Read every value below as a machine-learned estimate of what the stated method would give, not as a calculation or measurement. Some random noise has been added.

According to ML-r2SCAN+rVV10, the work of adhesion (energy per area to part the interface into relaxed surfaces, leaving the impurity where the energy is lower) for Bi(0001)/TiSi(210) (FeB structure) with O at a coverage of 1/2 ML between film and substrate (remark: this method has passed no lab check, and failed one on pairs that react) equals 0.8 J/m².
System: Si containing one B atom in an interstitial position attached to a monovacancy with four In substituted in its first shell; functional: ML-HSE06; interstitial binding energy (relative to the existing neutral cluster and a distant neutral interstitial, positive if bound): about 1.62 eV.
Modelling HfO2(001) (baddeleyite structure) covered first with F at a coverage of 2/3 ML and then with Pt(111) (remark: this method failed a lab check: a work of adhesion's change between two substrates) with ML-r2SCAN+rVV10, one finds that the relaxed separation work is about 2.4 J/m².
System: one Ti atom in an interstitial position as a nearest neighbour of a single Cr atom replacing Zn in wurtzite ZnO (remark: all defects neutral); functional: ML-HSE06; pair binding energy: about 1.00 eV.
With exchange and correlation described by ML-HSE06, the binding energy (neutral pair relative to its separate neutral parts, positive if bound) for the first-neighbour pair formed by a vacancy on the Mo sublattice and the Hf-on-Mo substitution in monolayer MoSe2 is 0.78 eV.
In the ML-r2SCAN description of a single N atom replacing Si at the boundary between Si(001) and a film of LaZn4 (relaxed from COD 2018489) (remark: an idealized interface), the minimum segregation energy (interface minus semiconductor interior, at the most favourable site) is about -3.2 eV.
What does ML-HSE06 give for the complex binding energy (sum of the two neutral formation energies minus that of the neutral pair) of the 1NN complex of the B interstitial with an interstitial Mo atom in wurtzite GaN? 1.6 eV.
For the In(101)/LiNbO3(11-20) (lithium niobate structure) stack with Cl at an areal density of 12.8 nm^-2 between the layers (remark: not checked against measurements), the separation energy per unit area (after relaxation, impurity kept on the side that minimizes the energy) expected from ML-r2SCAN is 0.18 J/m2.
With exchange and correlation described by ML-HSE06, the interstitial trapping energy for one Ni atom in an interstitial position held at the vacancy-centred B3V cluster in Ge (Fd-3m) (remark: all defects neutral) is about 2.6 eV.
With the ML-r2SCAN functional, the interface segregation energy (referenced to the dopant inside the semiconductor, negative if the best interface site attracts it) for an interstitial Zr atom at the plane of contact between WGe2 and Si(001) (remark: an idealized interface) works out to -2.9 eV.
Based on ML-r2SCAN, the segregation energy per atom (most stable interface position minus a position inside the semiconductor) for one Au atom in an interstitial position at the interface between amorphous Al2O3 and Si(001) (remark: an idealized interface; a learned potential made the glass) is estimated at -0.96 eV.
The ML-r2SCAN prediction for the segregation energy (final minus initial energy as the dopant leaves the semiconductor interior for the best interface site) of a single Mo interstitial at an interface site in the HfN/Si(111) stack (remark: an idealized interface) is -1.16 eV.
The ML-HSE06 result for the defect-pair binding energy (all species neutral, positive for attraction) of the nearest-neighbour pair of a single Ti interstitial and the Sc interstitial in Si3N4 is 0.4 eV.
The ML-r2SCAN+rVV10 data give the relaxed separation energy per unit area for W(110) on aluminium diboride-type ScB2(10-11) with 3.6e14 S atoms per square centimetre trapped beneath the film (remark: this method has passed no lab check, and failed one on pairs that react) as about 2.02 J/m2.
